These calculated values have been blurred a little, so none is exact

S on Si's site next to S on Si's site in diamond cubic Si (Fd-3m) was studied in approximate HSE06, where its association energy (S_Si (q = 0) + S_Si (q = +1) -> (S_Si–S_Si) (q = +1), positive = bound) equals 2.29 eV.

Within approximate HSE06, the H_i–F_O complex in alpha-quartz silica (P3221) (remark: the host may rearrange around F_O(0)) is found to have an association energy (neutral pair from neutral constituents, positive = bound) of 4.67 eV.

Within approximate HSE06, the F_O–C_O complex in c-indium oxide (remark: C_O–F_O(+7) may not be converged; C_O(+6) may not be converged) is found to have an association energy (C_O (q = +6) + F_O (q = +1) -> (C_O–F_O) (q = +7), positive = bound) of -2.14 eV.

Si on C's site next to a vacancy of C in 4H-SiC (P63mc) was studied in approximate HSE06 (remark: Si_C–v_C can rearrange into a lower defect), where its association energy (neutral pair from neutral constituents, positive = bound) equals 1.25 eV.

Within approximate HSE06, Na on Cd's site next to a vacancy of Cd in zinc-blende CdTe (F-43m) is found to have an association energy (Na_Cd (q = -1) + V_Cd (q = 0) -> (Na_Cd–V_Cd) (q = -1), positive = bound) of 0.08 eV.

C on O's site next to Cl on O's site in beta-Ga2O3 (C2/m) was studied in approximate HSE06, where its association energy (neutral pair from neutral constituents, positive = bound) equals 1 eV.

The H_i–P_Si complex in sinoite (disilicon dinitride oxide) was studied in approximate HSE06 (remark: P_Si–H_i(+2) is lower with its parts further apart), where its association energy (Fermi energy at the valence band edge, positive = bound) equals -0.77 eV.

Within approximate HSE06, the Li_Al–Be_Al complex in AlN (aluminum nitride) is found to have an association energy (Fermi energy at mid-gap, positive = bound) of -0.99 eV.

Within approximate HSE06, the F_O–Ca_Al complex in sapphire (alumina) is found to have an association energy (Ca_Al (q = +1) + F_O (q = +1) -> (Ca_Al–F_O) (q = +2), positive = bound) of 0.18 eV.

Within approximate HSE06, the V_Ga–Be_Ga complex in GaN (gallium nitride) (remark: Be_Ga–v_Ga(-4) may not be converged; Be_Ga–v_Ga can rearrange into a lower defect) is found to have an association energy (Be_Ga (q = -1) + V_Ga (q = -3) -> (Be_Ga–V_Ga) (q = -4), positive = bound) of -1.37 eV.

Within approximate HSE06, the V_N–Mg_B complex in hexagonal boron nitride is found to have an association energy (Mg_B (q = 0) + V_N (q = +1) -> (Mg_B–V_N) (q = +1), positive = bound) of 3.48 eV.

Within approximate HSE06, Si on La's site next to Si on La's site in hexagonal La2O3 (P-3m1) is found to have an association energy (Si_La (q = -1) + Si_La (q = +1) -> (Si_La–Si_La) (q = 0), positive = bound) of 0.88 eV.

Within approximate HSE06, the F_i–V_Si complex in zinc-blende Si0.5Ge0.5 (F-43m) (ordered alloy) (remark: v_Si–F_i(0) can rearrange into a lower defect; F_i(+1) can rearrange into a lower defect; F_i can rearrange into a lower defect) is found to have an association energy (V_Si (q = -1) + F_i (q = +1) -> (V_Si–F_i) (q = 0), positive = bound) of 1.91 eV.

The V_O–V_O complex in monoclinic hafnium oxide (P21/c) was studied in approximate HSE06, where its association energy (V_O (q = -1) + V_O (q = 0) -> (V_O–V_O) (q = -1), positive = bound) equals 0.29 eV.

The Nb_Ti–Al_Ti complex in anatase titanium dioxide was studied in approximate HSE06, where its association energy (neutral pair from neutral constituents, positive = bound) equals 3.5 eV.

The Si_Zr–Sc_Zr complex in monoclinic zirconia was studied in approximate HSE06, where its association energy (neutral pair from neutral constituents, positive = bound) equals 0.59 eV.

Within approximate HSE06, the Zn_Sn–Zn_Sn complex in tetragonal rutile tin dioxide is found to have an association energy (Zn_Sn (q = -2) + Zn_Sn (q = -1) -> (Zn_Sn–Zn_Sn) (q = -3), positive = bound) of 0.21 eV.

Within approximate HSE06, the N_S–C_S complex in 2H-molybdenum disulfide is found to have an association energy (Fermi energy at the valence band edge, positive = bound) of 0.51 eV.

Within approximate HSE06, Sr on La's site next to a vacancy of O in rhombohedral LaAlO3 (R-3c) is found to have an association energy (Sr_La (q = -1) + V_O (q = 0) -> (Sr_La–V_O) (q = -1), positive = bound) of 0.33 eV.

The H_i–Ti_Hf complex in ordered Hf0.5Zr0.5O2 (Pc) (ordered alloy) was studied in approximate HSE06, where its association energy (Ti_Hf (q = -2) + H_i (q = -1) -> (Ti_Hf–H_i) (q = -3), positive = bound) equals -0.28 eV.

P on In's site next to Sn on In's site in zinc-blende InP (F-43m) was studied in approximate HSE06, where its association energy (P_In (q = +2) + Sn_In (q = +1) -> (P_In–Sn_In) (q = +3), positive = bound) equals -0.81 eV.

The Li_Zn–Li_Zn complex in ZnO (zinc oxide) was studied in approximate HSE06 (remark: a level of Li_Zn(0) may be missing; Li_Zn probably holds its hole too weakly here), where its association energy (Li_Zn (q = 0) + Li_Zn (q = 0) -> (Li_Zn–Li_Zn) (q = 0), positive = bound) equals -0.04 eV.

The B_Si–Al_Si complex in beta-silicon nitride (P63/m) was studied in approximate HSE06, where its association energy (neutral pair from neutral constituents, positive = bound) equals 0.87 eV.

Within approximate HSE06, the F_O–F_O complex in cubic scandium oxide (Ia-3) is found to have an association energy (F_O (q = -1) + F_O (q = 0) -> (F_O–F_O) (q = -1), positive = bound) of 0.51 eV.